Neural-network predictions for possibly hypothetical materials (not first-principles results)

compound & theory & remark & electron barrier from the first layer into the second [eV] \\
\hline
Al0.625Ga0.375N/In0.25Al0.75N on AlN(0001) & ML-HSE06 + spin-orbit coupling & this method failed a lab check & -0.84 \\
MgSSe (12.5% Se)/ZnSTe (56.25% Te) interface, coherently strained to (001)-oriented GaAs & ML-HSE06 + spin-orbit coupling & this method failed a lab check & -0.13 \\
In0.6875Ga0.3125As0.8125P0.1875/In0.5625Al0.4375As on In0.4375Al0.5625As0.5P0.5(001) & ML-HSE06 + spin-orbit coupling & this method failed a lab check & 0.46 \\
AlAs0.875Sb0.125/GaP0.6875Sb0.3125 on In0.375Al0.625As(001) & ML-HSE06 + spin-orbit coupling & this method failed a lab check & 0.01 \\
Ge0.875Sn0.125/ZnS0.375Se0.625 on GaAs(110) & ML-HSE06 + spin-orbit coupling & this method failed a lab check & 0.21 \\
InAlP (18.75% In)/ZnSe interface, coherently strained to (001)-oriented GaAs & ML-HSE06 + spin-orbit coupling & this method failed a lab check & 0.14 \\
InAlP (18.75% In)/Al$_{0.3125}$Ga$_{0.6875}$As$_{0.9375}$Sb$_{0.0625}$ interface, coherently strained to (001)-oriented InP & ML-HSE06 + spin-orbit coupling & this method failed a lab check & 0.09 \\
InAsP (43.75% P)/In$_{0.75}$Al$_{0.25}$As$_{0.375}$P$_{0.625}$ interface, coherently strained to (001)-oriented InP & ML-HSE06 + spin-orbit coupling & this method failed a lab check & 0.42 \\
SiSn (3.125% Sn)/SiGe (37.5% Ge) interface, coherently strained to (001)-oriented Si$_{0.5625}$Ge$_{0.4375}$ & ML-HSE06 + spin-orbit coupling & this method failed a lab check & 0.27 \\
InAsP (81.25% P)/AlAs interface, coherently strained to (001)-oriented InP & ML-HSE06 + spin-orbit coupling & this method failed a lab check & 0.42 \\
In$_{0.8125}$Al$_{0.0625}$Ga$_{0.125}$As/HgZnTe (50% Hg) interface, coherently strained to (001)-oriented GaSb & ML-HSE06 + spin-orbit coupling & this method failed a lab check & 0.63 \\
In$_{0.625}$Al$_{0.3125}$Ga$_{0.0625}$P/Hg$_{0.1875}$Mg$_{0.8125}$S$_{0.6875}$Se$_{0.3125}$ interface, coherently strained to (001)-oriented AlP$_{0.5625}$Sb$_{0.4375}$ & ML-HSE06 + spin-orbit coupling & this method failed a lab check & -0.33 \\